Calculated results with some random noise added

## monoclinic HfO2 in P21/c, La at a Hf site beside C substituting for O
approximate HSE06 results
binding energy (positive if they attract) (C_O(-1) + La_Hf(-1) → C_O–La_Hf(-2)): 0.25 eV